Neural-network predictions for known or invented materials (not first-principles results)

- tetragonal Zr8Ti8GaGeSb10 (P4/nmm): ML-r2SCAN+rVV10 E_form -0.8 eV per atom
- Ga3ZrO6 (C2/m): ML-r2SCAN hole effective mass 2.3 m₀
- Nb3Pt/In2AsP(001) metal-semiconductor junction: ML-r2SCAN areal energy density of the interface 0.4 J/m^2
- orthorhombic NiMg (Pnma), neutral vacant magnesium site (Va_Mg), Mg-rich conditions: ML-r2SCAN defect formation energy 1.9 eV